Predictions of a model fitted to DFT.

amorphous Ga74Cu26 oxynitride with 10% N by ML-r2SCAN meta-GGA (remark: a learned potential made the glass) -> E_form -1.94 eV/atom
glassy Si₀.₆₃La₀.₂₇Y₀.₁O₁.₆₆N₀.₁₁ by ML-r2SCAN meta-GGA (remark: a learned potential made the glass) -> E_form -3.12 eV/atom
glassy Ge₃₄Sb₅Te₃₂S₂₉ (at.%) by ML-r2SCAN+D3 (remark: a learned potential made the glass) -> E_form -0.09 eV/atom
glassy Al₂O₃–SiO₂–La₂O₃ (31.5 mol% Al₂O₃, 60.1 mol% SiO₂, 8.4 mol% La₂O₃) by ML-r2SCAN meta-GGA (remark: a learned potential made the glass) -> E_form -3.11 eV/atom
glassy Ga₁₇Si₁₀N₂₇Se₄₆ (at.%) by ML-r2SCAN+D3 (remark: a learned potential made the glass) -> E_form -0.65 eV/atom
glassy La₀.₆₅Si₀.₃₅O₁.₀₈N₀.₄ by ML-r2SCAN meta-GGA (remark: a learned potential made the glass) -> E_form -2.86 eV/atom
amorphous Ga49Te40Se11 by ML-r2SCAN+D3 (remark: a learned potential made the glass) -> E_form -0.39 eV/atom
glassy SiO₂–Y₂O₃–TiO₂ (69.9 mol% SiO₂, 20.5 mol% Y₂O₃, 9.6 mol% TiO₂) by ML-r2SCAN meta-GGA (remark: a learned potential made the glass) -> E_form -3.24 eV/atom
glassy Al₂O₃–La₂O₃–SiO₂–MgO (39.7 mol% Al₂O₃, 32.8 mol% La₂O₃, 19 mol% SiO₂, 8.6 mol% MgO) by ML-r2SCAN meta-GGA (remark: a learned potential made the glass) -> E_form -3.35 eV/atom
glassy TiO₂–Ta₂O₅–SiO₂–SrO (63 mol% TiO₂, 21.2 mol% Ta₂O₅, 10.9 mol% SiO₂, 4.8 mol% SrO) by ML-r2SCAN meta-GGA (remark: a learned potential made the glass) -> E_form -2.85 eV/atom
glassy Sc₂O₃–SiO₂–Al₂O₃ (55.9 mol% Sc₂O₃, 30.5 mol% SiO₂, 13.6 mol% Al₂O₃) by ML-r2SCAN meta-GGA (remark: a learned potential made the glass) -> E_form -3.41 eV/atom
glassy Ga₅Si₅As₃₅Te₂₃S₃₂ (at.%) by ML-r2SCAN+D3 (remark: a learned potential made the glass) -> E_form -0.12 eV/atom
glassy Si₀.₇Al₀.₂₂Y₀.₀₈O₁.₁₃N₀.₄₈ by ML-r2SCAN meta-GGA (remark: a learned potential made the glass) -> E_form -2.39 eV/atom
glassy SiO₂–Al₂O₃–MgO (54.2 mol% SiO₂, 20.5 mol% Al₂O₃, 25.3 mol% MgO) by ML-r2SCAN meta-GGA (remark: a learned potential made the glass) -> E_form -2.98 eV/atom
glassy La₂O₃–SiO₂ (41.8 mol% La₂O₃, 58.2 mol% SiO₂) by ML-r2SCAN meta-GGA (remark: a learned potential made the glass) -> E_form -3.44 eV/atom
amorphous S78Sr22 oxide by ML-r2SCAN meta-GGA (remark: a learned potential made the glass) -> E_form -2.29 eV/atom
glassy Al₂O₃–MgO–TiO₂ (46 mol% Al₂O₃, 40.9 mol% MgO, 13.1 mol% TiO₂) by ML-r2SCAN meta-GGA (remark: a learned potential made the glass) -> E_form -3.07 eV/atom
glassy Ga₅₈Ge₉Se₃₃ (at.%) by ML-r2SCAN+D3 (remark: a learned potential made the glass) -> E_form -0.38 eV/atom
glassy SiO₂–Al₂O₃–SrO (48.5 mol% SiO₂, 21.2 mol% Al₂O₃, 30.3 mol% SrO) by ML-r2SCAN meta-GGA (remark: a learned potential made the glass) -> E_form -3.14 eV/atom
glassy Si₀.₇₄Ta₀.₂₆O₁.₂₂N₀.₆ by ML-r2SCAN meta-GGA (remark: a learned potential made the glass) -> E_form -2.19 eV/atom
glassy Al₀.₇₈Si₀.₁₇La₀.₀₅O₁.₃₂N₀.₁₈ by ML-r2SCAN meta-GGA (remark: a learned potential made the glass) -> E_form -2.87 eV/atom
amorphous Al47Si37Ta16 oxynitride with 14% N by ML-r2SCAN meta-GGA (remark: a learned potential made the glass) -> E_form -2.70 eV/atom
glassy Mg₀.₅₆Y₀.₄₄O₀.₇₆N₀.₃₁ by ML-r2SCAN meta-GGA (remark: a learned potential made the glass) -> E_form -2.44 eV/atom
glassy Ge₂₆As₆Se₁₁S₅₇ (at.%) by ML-r2SCAN+D3 (remark: a learned potential made the glass) -> E_form -0.21 eV/atom